Approximate values from a learned model for known or invented materials (not calculations)

* Li1 Nd1 S2 in R-3m, (0001)-oriented surface: ML-r²SCAN+rVV10 (remark: 4f levels left out) ionization potential (IP) 5.2 eV
* Sn4 Y3 Zn2 in Amm2: ML-r²SCAN, quasi-harmonic to first order direction-averaged linear expansion coefficient αL(300 K) computed with the r2SCAN functional 15 10⁻⁶/K
* Al6 N4 Rh1 in I4/mmm: ML-PBEsol intrinsic resistivity at 300 K 13 uOhm cm
* Mg1 Ru1 Sn1 Ti1 in F-43m, (210)-oriented surface: ML-r²SCAN ionization potential (IP) 3.8 eV
* a-Si51Te31Se11As7: ML-r²SCAN+rVV10 (remark: a learned potential made the glass) ΔE_form 0.0 eV/atom
* Sc3CuGa5 in P-62m: ML-r²SCAN heat of formation -0.6 eV/atom
* amorphous Ta52Ti26B18La4 oxide: ML-r²SCAN with HSE06's shift (remark: a learned potential made the glass; this method failed a lab check) predicted Tauc gap 4.4 eV
* ordered GeTe0.5Se1.5 in C2: ML-r²SCAN+rVV10 predicted bandgap 1.1 eV
* ordered ZnSn0.5Si0.5Sb2 in I-4, Li at the Zn position (LiZn): ML-r²SCAN with HSE06 band edges (remark: further charges may be stable) charge-state transition level (0/-1) referenced to the VBM 0.0 eV
* Mg5B6O14 in Pmma, temperature: 300: ML-r²SCAN average LTC at 300 K excluding isotope scattering, from r2SCAN Boltzmann transport calculations 14 W m-1 K-1
* V3B4(001)/SiSe2(010) interface: ML-r²SCAN+rVV10 with HSE06 band edges (remark: this method failed a lab check) electron barrier height 1.2 eV
* Al2 Ca3 Ga1 Ge3 K1 O14 in Cm: ML-r²SCAN+rVV10 average electron effective mass 0.4 m₀
* Li2Mo4O8I3Br7 in P-1: ML-r²SCAN+rVV10 average LTC at 300 K excluding isotope scattering, from r2SCAN Boltzmann transport calculations 1.6 W m-1 K-1
* Sc8 Zr1 in Fmm2: ML-r²SCAN plasma energy 2.1 eV
* Au3InGe8 in Pm-3m, (111) surface: ML-RPBE H adsorption energy (RPBE) 0.1 eV
* Te1 V3 in Pm-3n: ML-r²SCAN intrinsic resistivity at 300 K 49 uOhm cm
* ZrVAl in P63/mmc, (10-10) surface: ML-r²SCAN WF 3.8 eV
* At2 Rh1 Ru1 Sb1 Sn1 in P-1: ML-r²SCAN+rVV10 bulk modulus B0 50 GPa
* Sc2SnSe in Pmmn: ML-r²SCAN modulus of elasticity in shear 39 GPa
* As1 Bi3 O28 Y12 in C2/m: ML-HSE06 predicted bandgap 2.9 eV
* Ge1 O1 S1 in P21/c: ML-r²SCAN and r²SCAN+rVV10 high-frequency dielectric constant ε∞ 3.9
* Y(0001)/WSi2(101) interface: ML-r²SCAN+rVV10 (remark: this method failed a lab check) work of separation W_sep 3.6 J m⁻²
* a-Se64Ge26Si10: ML-HSE06 (remark: a learned potential made the glass) predicted gap without tail states 2.3 eV
* Ce1 O8 Zr3 in P1, missing Zr atom (VZr): ML-r²SCAN with HSE06 band edges (remark: further charges may be stable) charge-state transition level (0/-1) referenced to the VBM 1.7 eV
* Br12 Ce1 Cs3 Rb6 in I-4m2: ML-r²SCAN+rVV10 average electron effective mass 47 m₀
* Ba3Sr2Mg5Sn5 in C2221: ML-r²SCAN plasma energy 0.6 eV
* Se3 Zr1 in P21/m, N at the Se position (NSe): ML-HSE06 (remark: further charges may be stable) charge-state transition level (0/-1) referenced to the VBM 0.5 eV
* C15H14N2O5Se in P21: ML-r²SCAN+rVV10 predicted bandgap 2.7 eV
* bilayer MoCoIO6: ML-r²SCAN+rVV10 (remark: this method failed a lab check) ideal work of separation 0.57 J m⁻²
* AuIn2(111)–MoSi2N4 monolayer interface: ML-r²SCAN+rVV10 with HSE06 band edges (remark: this method failed a lab check) electron barrier height 0.3 eV
* Pt(111)/GaGeTe(0001) interface: ML-r²SCAN+rVV10 with HSE06 band edges (remark: this method failed a lab check) electron barrier height 0.5 eV
* amorphous B49Ca45Mg6 oxide: ML-r²SCAN (remark: a learned potential made the glass) static dielectric constant ε0 9